Learned estimates of DFT results for known or invented materials (not calculations)

Calculations on a carbon atom occupying a phosphorus lattice site in InP (P6₃mc, hexagonal) (Δμ at the growth limit of lowest defect ΔH_f) with ML-r2SCAN+rVV10 with HSE06 band edges (remark: further charges may be stable) yield a formation energy at the VBM for charge state 0 of 3.0 eV.

With ML-r2SCAN, we obtain for Zr₂HfCa₃N₆ (C2/m, monoclinic) a vibrational part of the static dielectric constant of 63.